ML estimates for possibly hypothetical materials (not simulated directly).

Crystal & Method & Remark & Result \\
\hline
rhombohedral RbLuS$_2$(0001)/trigonal BaSb$_2$O$_6$(10-11) heterostructure, lattice match 2 & ML-r2SCAN+rVV10 with HSE06 band edges & - & valence band offset ΔE$_v$ (positive if lower in BaSb$_2$O$_6$) 4.04 eV \\
cubic GaN(110)/Ruddlesden-Popper Ba$_2$ZrS$_4$(001) heterostructure & ML-r2SCAN+rVV10 with HSE06 band edges & - & valence band offset ΔE$_v$ (positive if lower in Ba$_2$ZrS$_4$) -0.05 eV \\
P-3m1 CaZn2P2(0001) on F-43m InSb(110) & ML-r2SCAN+rVV10 with HSE06 band edges & - & valence band offset ΔE$_v$ (positive if lower in InSb) -0.12 eV \\
hexagonal Na$_3$P(10-10)/tetragonal Sr$_4$As$_2$O(001) heterostructure & ML-r2SCAN+rVV10 with HSE06 band edges & - & valence band offset ΔE$_v$ (positive if lower in Sr$_4$As$_2$O) -0.05 eV \\
β-Lu$_2$Si$_2$O$_7$(110)/tetragonal K$_2$HgO$_2$(110) heterostructure & ML-r2SCAN+rVV10 with HSE06 band edges & - & valence band offset ΔE$_v$ (positive if lower in K$_2$HgO$_2$) -0.65 eV \\
cubic KHgF$_3$(110)/cubic MgS(100) heterostructure & ML-r2SCAN+rVV10 with HSE06 band edges & - & valence band offset ΔE$_v$ (positive if lower in MgS) -1.09 eV \\
monoclinic Y$_2$SiO$_5$(11-1)/orthorhombic FeSe$_2$(101) heterostructure & ML-r2SCAN+rVV10 with HSE06 band edges & - & valence band offset ΔE$_v$ (positive if lower in FeSe$_2$) -2.49 eV \\
monoclinic Bi$_2$Se$_3$O$_{10}$(11-1)/tetragonal GeO$_2$(110) heterostructure & ML-r2SCAN+rVV10 with HSE06 band edges & - & valence band offset ΔE$_v$ (positive if lower in GeO$_2$) 0.38 eV \\
pyrochlore Gd$_2$Sn$_2$O$_7$(110)/cubic Rb$_2$Te(110) heterostructure & ML-r2SCAN+rVV10 with HSE06 band edges & 4f levels left out & valence band offset ΔE$_v$ (positive if lower in Rb$_2$Te) -2.12 eV \\
trirutile ZnSb$_2$O$_6$(100)/rhombohedral BaGeF$_6$(10-10) heterostructure & ML-r2SCAN+rVV10 with HSE06 band edges & - & valence band offset ΔE$_v$ (positive if lower in BaGeF$_6$) 2.26 eV \\
hexagonal Na$_3$As(0001)/TiO$_2$(112) (I4$_1$/amd) heterostructure & ML-r2SCAN+rVV10 with HSE06 band edges & - & valence band offset ΔE$_v$ (positive if lower in TiO$_2$) 3.34 eV \\
orthorhombic AlTaO$_4$(010)/cuprite Cu$_2$O(110) heterostructure & ML-r2SCAN+rVV10 with HSE06 band edges & - & valence band offset ΔE$_v$ (positive if lower in Cu$_2$O) -2.61 eV \\
rhombohedral Fe$_2$O$_3$(0001)/orthorhombic Si$_2$N$_2$O(100) heterostructure & ML-r2SCAN+rVV10 with HSE06 band edges & - & valence band offset ΔE$_v$ (positive if lower in Si$_2$N$_2$O) 1.09 eV \\
hexagonal CaAgP(10-10)/tetragonal BaSe$_3$(100) heterostructure & ML-r2SCAN+rVV10 with HSE06 band edges & - & valence band offset ΔE$_v$ (positive if lower in BaSe$_3$) 1.36 eV \\
I-42m Cu2CdSnS4(001) on P4mm PbTiO3(100) & ML-r2SCAN+rVV10 with HSE06 band edges & - & valence band offset ΔE$_v$ (positive if lower in PbTiO$_3$) 0.54 eV \\
cubic Li$_2$S(111)/hexagonal BN(0001) heterostructure & ML-r2SCAN+rVV10 with HSE06 band edges & - & valence band offset ΔE$_v$ (positive if lower in BN) 1.75 eV \\
Cmc21 Cs2S3(110) on P63mc PbI2(0001) & ML-r2SCAN+rVV10 with HSE06 band edges & - & valence band offset ΔE$_v$ (positive if lower in PbI$_2$) 2.01 eV \\
tetragonal CdSnAs$_2$(101)/tetragonal AlGaAs$_2$(112) [zincblende (110)] heterostructure & ML-r2SCAN+rVV10 with HSE06 band edges & - & valence band offset ΔE$_v$ (positive if lower in AlGaAs$_2$) 0.44 eV \\
rhombohedral CuRhO$_2$(01-12)/tetragonal CuGaSe$_2$(110) heterostructure & ML-r2SCAN+rVV10 with HSE06 band edges & - & valence band offset ΔE$_v$ (positive if lower in CuGaSe$_2$) -0.45 eV \\
P63/mmc MoS2(0001) on Fm-3m AgCl(100) & ML-r2SCAN+rVV10 with HSE06 band edges & - & valence band offset ΔE$_v$ (positive if lower in AgCl) 0.14 eV \\
P-3m1 SrMg2N2(0001) on I41/amd HfGeO4(100) & ML-r2SCAN+rVV10 with HSE06 band edges & - & valence band offset ΔE$_v$ (positive if lower in HfGeO$_4$) 3.57 eV \\
cubic InAs(110)/tetragonal CdZnTe$_2$(112) [zincblende (110)] heterostructure & ML-r2SCAN+rVV10 with HSE06 band edges & - & valence band offset ΔE$_v$ (positive if lower in CdZnTe$_2$) 0.17 eV \\
orthorhombic Sr$_2$Si(100)/PtAsS$_3$(001) (C2/m) heterostructure & ML-r2SCAN+rVV10 with HSE06 band edges & - & valence band offset ΔE$_v$ (positive if lower in PtAsS$_3$) 0.58 eV \\
cubic KBr(100)/cubic Cs$_2$PbCl$_6$(110) heterostructure & ML-r2SCAN+rVV10 with HSE06 band edges & - & valence band offset ΔE$_v$ (positive if lower in Cs$_2$PbCl$_6$) 1.29 eV \\